Predictions of a model fitted to DFT for materials that may not exist.

When amorphous Ga10Ge7Te83 is calculated with ML-r²SCAN (remark: a learned potential made the glass), the static relative permittivity ε_r is 31. When amorphous P70Zn30 oxide is calculated with ML-r²SCAN (remark: a learned potential made the glass), the static relative permittivity ε_r is 5.9. We ran ML-r²SCAN on amorphous WO3–La2O3–ZrO2 (46.4 mol% WO3, 19 mol% La2O3, 34.5 mol% ZrO2) (remark: a learned potential made the glass) and found that its static relative permittivity ε_r is 17. We ran ML-r²SCAN on amorphous ZrO2–HfO2–La2O3 (46.7 mol% ZrO2, 42.2 mol% HfO2, 11.1 mol% La2O3) (remark: a learned potential made the glass) and found that its static relative permittivity ε_r is 22. We ran ML-r²SCAN on amorphous Si77Al23 oxynitride with 90% N (remark: a learned potential made the glass) and found that its static relative permittivity ε_r is 9. We ran ML-r²SCAN on amorphous Si56N25C19 at 2.631 g/cm³ (remark: a learned potential made the glass) and found that its static relative permittivity ε_r is 13. We ran ML-r²SCAN on amorphous Si0.56Nb0.44O1.11N0.74 (remark: a learned potential made the glass) and found that its static relative permittivity ε_r is 13. When amorphous SiO2–La2O3 (89.5 mol% SiO2, 10.5 mol% La2O3) is calculated with ML-r²SCAN (remark: a learned potential made the glass), the static relative permittivity ε_r is 6.9. When amorphous Si0.79Ta0.21O1.64N0.31 is calculated with ML-r²SCAN (remark: a learned potential made the glass), the static relative permittivity ε_r is 6.4. When amorphous U67Al18Ge12Hf3 oxide is calculated with ML-r²SCAN (remark: a learned potential made the glass), the static relative permittivity ε_r is 13. When amorphous Al0.73B0.27O0.91N0.39 is calculated with ML-r²SCAN (remark: a learned potential made the glass), the static relative permittivity ε_r is 8. We ran ML-r²SCAN on amorphous Si0.67Zr0.33O0.56N0.96 (remark: a learned potential made the glass) and found that its static relative permittivity ε_r is 13. We ran ML-r²SCAN on amorphous In2O3-ZnO (molar ratio 92.3:7.7) (remark: a learned potential made the glass) and found that its static relative permittivity ε_r is 16. When amorphous Si83Nb17 oxynitride with 56% N is calculated with ML-r²SCAN (remark: a learned potential made the glass), the static relative permittivity ε_r is 9. When amorphous Hf48Si35Al17 oxynitride with 50% N is calculated with ML-r²SCAN (remark: a learned potential made the glass), the static relative permittivity ε_r is 15. When amorphous TiO2–Bi2O3 (87.6 mol% TiO2, 12.4 mol% Bi2O3) is calculated with ML-r²SCAN (remark: a learned potential made the glass), the static relative permittivity ε_r is 33. When amorphous Si6As94 (at.%) is calculated with ML-r²SCAN (remark: a learned potential made the glass), the static relative permittivity ε_r is 14. When amorphous Ge83Si17 (at.%) is calculated with ML-r²SCAN (remark: a learned potential made the glass), the static relative permittivity ε_r is 21. We ran ML-r²SCAN on amorphous TiO2–Ta2O5–La2O3–HfO2 (69.2 mol% TiO2, 14.5 mol% Ta2O5, 11.3 mol% La2O3, 5 mol% HfO2) (remark: a learned potential made the glass) and found that its static relative permittivity ε_r is 26. We ran ML-r²SCAN on amorphous B62Ti19Fe19 oxide (remark: a learned potential made the glass) and found that its static relative permittivity ε_r is 8. We ran ML-r²SCAN on amorphous Ge39As30Si31 (remark: a learned potential made the glass) and found that its static relative permittivity ε_r is 18. When amorphous La2O3–Bi2O3–TiO2–SiO2 (30.2 mol% La2O3, 28.6 mol% Bi2O3, 28.6 mol% TiO2, 12.7 mol% SiO2) is calculated with ML-r²SCAN (remark: a learned potential made the glass), the static relative permittivity ε_r is 23. When amorphous SnO2–Al2O3–In2O3–Ga2O3 (51.9 mol% SnO2, 23.7 mol% Al2O3, 15.6 mol% In2O3, 8.9 mol% Ga2O3) is calculated with ML-r²SCAN (remark: a learned potential made the glass), the static relative permittivity ε_r is 13. When amorphous Si21Ge29S43Te7 is calculated with ML-r²SCAN (remark: a learned potential made the glass), the static relative permittivity ε_r is 11.